{"compound": "Ca3BiP", "space_group": "C2/c", "system": "temperature: 300 K", "method": "ML-r2SCAN+rVV10", "isotopically pure κph [W/m·K]": 1.01}
{"compound": "Mg3ScAlN6", "space_group": "P31", "system": "temperature: 300", "method": "ML-DFT-r2SCAN", "isotropic average of the lattice thermal conductivity tensor at 300 K without isotopic disorder (phonon Boltzmann equation, r2SCAN meta-GGA) [W/m·K]": 10.7}
{"compound": "Sr6Y2Al4O15", "space_group": "P2/c", "system": "temperature: 300 K", "method": "ML-DFT-r2SCAN", "isotopically pure κph [W/m·K]": 1.36}
{"compound": "Hf7TiO16", "space_group": "P1", "system": "at 300 K", "method": "ML-DFT-r2SCAN", "isotopically pure κph [W/m·K]": 4.4}
{"compound": "La5Al3In2Ge3N14", "space_group": "P-1", "system": "temperature: 300 K", "method": "ML-DFT-r2SCAN", "isotopically pure κph [W/m·K]": 3.8}
{"compound": "Y3LiSiS7", "space_group": "Cm", "system": "temperature: 300 K", "method": "ML-DFT-r2SCAN", "isotopically pure κph [W/m·K]": 1.51}
{"compound": "BaMn2BiAs", "space_group": "I4mm", "system": "temperature: 300 K", "method": "ML-DFT-r2SCAN", "isotopically pure κph [W/m·K]": 2.23}
{"compound": "Cu2ZnSiO4", "space_group": "Pm", "method": "ML-r2SCAN+rVV10", "isotropic average of the lattice thermal conductivity tensor at 300 K without isotopic disorder (phonon Boltzmann equation, r2SCAN meta-GGA) [W/m·K]": 5.1}